Machine-learning estimates, not calculations

ML-estimated HSE06 run on 3C-SiC, vanadium in an interstitial position next to substitutional Ag on the C site finished: binding energy (positive if they attract) (Fermi level at the conduction band's bottom) = 2.68 eV